# Values estimated by a neural network for real and hypothetical materials (not simulated directly)

Within ML-r²SCAN, LaRhNiPt3 [Pmma, #51] is found to have a width of hyperbolic range of 0.000 eV.

Sc2SiO5 (scandium oxyorthosilicate) [P-1, #2] was studied in ML-HSE06, where its predicted least direct gap equals 6.24 eV.

Zn3Be2O5 [Pna21, #33] was studied in ML-r²SCAN, where its predicted least direct gap slope with log volume equals -3.17 eV.

the copper tantalum sulfide (110)/Ba2ZrO4(001) heterojunction was studied in ML-r2SCAN+rVV10 with HSE06 band edges, where its conduction offset (film less substrate) equals -0.83 eV.

CuRh4GaS8 [F-43m, #216] was studied in ML-r²SCAN, where its distance to the next valence band equals 0.000 eV.

Within ML-r2SCAN+rVV10 shifted to the HSE06 gap, N28H8F10Ru4 [P-1] is found to have an onset of direct absorption at 10 per μm of 2.60 eV.

Within ML-r2SCAN+rVV10, amorphous Sb29Se50Sc21 (remark: a learned potential made the glass) is found to have a mean coordination of 3.7.

Within ML-r2SCAN+rVV10, silver subfluoride (10-10) on top of boron phosphate (100) is found to have a shortest distance across of 1.83 Å.

In2SnO4 [Fd-3m, #227] was studied in ML-r²SCAN, where its r2SCAN gap without the coupling equals 1.44 eV.

Within ML-r²SCAN, LuZrSi [P4/nmm] is found to have a states at Fermi level of 0.61 per eV per atom.

Within ML-r2SCAN+rVV10, Sr4TeS3 [Cmmm] (at 300 K) is found to have a lattice thermal conductivity in 100 nm grains of 2.96 W/(m K).

CsSr2AcSe4 [P2/m, #10] was studied in ML-r2SCAN+rVV10, where its predicted least direct gap equals 2.27 eV.

Within ML-r2SCAN+rVV10, InGaN2(010) [wurtzite (10-10)] on top of PtAl(100) is found to have a shortest distance across of 1.90 Å.

Within ML-r²SCAN, LiInSeS [I212121, #24] is found to have a distance to the next conduction band of 1.28 eV.

Within ML-r²SCAN, Y13As3PtCS7 [C2/m, #12] is found to have an interband ε2 (1.25 eV) of 13.1.

Within ML-r²SCAN, MnGa5Ge2PdRh3 [P-1, #2] is found to have a size of the spin polarisation at Fermi level of 0.4 %.

Within ML-r²SCAN, NbGeCrGa [Pmma, #51] is found to have a cohesive energy of 4.34 eV/atom.

Within ML-HSE06, MnGa2TeS8 [Cmmm] is found to have a predicted band gap with spin-orbit coupling of 0.08 eV.

Within ML-r²SCAN, Ni5AgZn2 [I4/mcm, #140] is found to have a rms Fermi velocity of 3.37 ×10⁵ m/s.

Within ML-r2SCAN, against HSE06's band edges, interstitial B in CsLi2Cl3 [Pbcn] is found to have a defect's deepest level, from the nearer band edge of 3.07 eV.

LuMoLiC [Cmcm] was studied in ML-PBEsol, where its density equals 8.10 g/cm³.

Within ML-r²SCAN, MgPtTeO6 [P-31c] is found to have a mean phonon frequency of 415 cm-1.

Within ML-r²SCAN, Sc2Ni2Rh [P4/mbm] is found to have a lowest plasmon of 11.3 eV.

Ir on Mg's site in MgTe2O5 [Pbcn] (in the growth that favours it most) was studied in ML-r2SCAN with HSE06 band edges (remark: further charges may be stable), where its formation energy with Fermi level at valence band top (charge +1) equals 0.74 eV.